Surrogate-model predictions for real and hypothetical materials (not first-principles results)

With ML-r²SCAN+rVV10, we obtain for amorphous Al45B38Zn17 oxide (remark: a learned potential made the glass) a density of 3.1 g/cm³.
With ML-r²SCAN+rVV10, we obtain for Tl₄HfO₄ in Pnma a shear modulus of 10 GPa.
With ML-r²SCAN with HSE06 band edges, we obtain for interstitial Ni in Zn4SeS3 in P-43m (in the growth that favours it most) (remark: further charges may be stable) a formation energy with Fermi level in mid gap of 2.0 eV.
With ML-r2SCAN, we obtain for Mn₃Zn₄Cu₂Ni₃Ir in P4mm a bulk modulus of 150 GPa.
Calculations on TiB (001)/Sr₂ZnN₂ (110) with ML-r²SCAN+rVV10 with HSE06 band edges (remark: this method failed a lab check) yield an electron barrier of 0.0 eV.
With an ML model of a dielectric-dependent hybrid + SOC, we obtain for the SrZr₀.₂₅Sn₀.₇₅O₃/SrSnO₃ heterojunction (substrate: SrTiO₃(001)) (remark: this method failed a lab check) a hole barrier from the first layer into the second of 0.1 eV.
With ML-r2SCAN, we obtain for TlPbF₃ in R3c (remark: without LO-TO splitting) a highest zone-center phonon of 371 cm⁻¹.
Calculations on a missing Ba atom in BaZnP₁₄ in Pnma (in the growth that favours it most) with ML-r²SCAN with HSE06 band edges (remark: further charges may be stable) yield a formation energy with Fermi level in mid gap of 1.6 eV.